Predictions of a model fitted to DFT for real and hypothetical materials (not simulated directly):

Calculations on orthorhombic Cr₃PRh₁₃Si₅ in Immm with ML-r2SCAN meta-GGA yield a G of 93 GPa.
Calculations on rhombohedral AsSn₂ in R3̄m with ML-r2SCAN meta-GGA yield a G of 23 GPa.
With ML-r2SCAN meta-GGA, we obtain for hexagonal Ga₆LaPt₄ in P6̄m2 a G of 38 GPa.
Calculations on AlSiRu10Rh3Au in R-3 with ML-r2SCAN meta-GGA yield a G of 131 GPa.